Estimates, from a fitted model

Columns: ML-estimated bandgap [electron volts]; ML-estimated shear modulus [GPa]; ML-estimated thermal expansion coefficient [×10⁻⁶ K⁻¹]; ML-estimated temperature of fusion [K]; ML-estimated highest optical phonon frequency [wavenumbers]
Pr0.15Sm0.85Al3Pb2O8 is 4.12, 39.6, 7.1, 1628, 900
Li3GaP2 is 2.23, 42.3, 16.3, 1354, 427
Na0.25Li0.75F is 12.03, 39.7, 33.5, 1059, 392
Si6N10Ge [P3_121] is 5.14, 125, 3.1, 1991, 1065
Ag2S5 is 2.11, 11.3, 18.4, 664, 499
Na0.8TaH0.2O3 is 3.91, 90, 8.3, 1773, 1276
Li0.15Zn0.85Ge1.1Ga0.9N3 is 3.14, 96, 5.0, 1707, 804
ZrTl6SnSe3S3 is 1.03, 14.8, 17.1, 903, 282
Zn0.6Hg0.4Se is 1.00, 21.9, 6.3, 1313, 233
InP0.08Sb0.92 is 0.19, 22.8, 5.3, 810, 261
Rb3CuBr is 2.12, 3.31, 44.1, 546, 146
In6GeSe11 is 1.68, 15.5, 10.9, 1160, 277
Ti1.9La0.1O3 is 0.26, 80, 10.6, 2045, 703
CdSe0.23S0.77 is 2.22, 17.5, 3.8, 1598, 292
BaYAgS3 is 2.61, 29.8, 13.9, 1582, 283
HoNb0.94W0.06O4 is 4.60, 67, 8.1, 2101, 827
Mo2SCl2 is 1.78, 19.1, 18.8, 966, 480
Zn3WBr2O5 is 4.13, 18.4, 12.6, 1127, 902
Ga1.95Al0.05AsSb [I-42d] is 0.93, 39.1, 6.6, 1120, 309
Rb2ZnSe2O6 is 5.05, 19.0, 29.5, 918, 814
ZnRh1.8Ti0.2O4 is 2.03, 60, 6.7, 1836, 656
Ca5Sb2.85P0.15 is 1.02, 25.9, 17.9, 1691, 252
Li6TlH6Br3O15 is 4.22, 14.5, 30.8, 625, 1969
Cu0.9Ag0.1In5O8 is 2.27, 54, 8.6, 1774, 673
CeH2Cl is 2.49, 29.5, 17.6, 1253, 1203
Ba2Ca0.99Sr0.01WO6 is 3.60, 63, 10.1, 2524, 841
SbPbS2Cl is 1.78, 16.9, 18.2, 839, 328
Al0.2In0.8N [P6_3mc] is 1.62, 67, 4.6, 1795, 701
Sm2Ti0.4Ge1.6O7 [C2/m] is 3.81, 64, 6.0, 1759, 852
RbCuSiO3 is 3.41, 22.5, 16.1, 1140, 1015
Cs3Sb1.4As0.6Cl9 is 2.81, 7.6, 35.5, 845, 325
SrAsH4O6 is 5.33, 21.2, 17.6, 858, 2504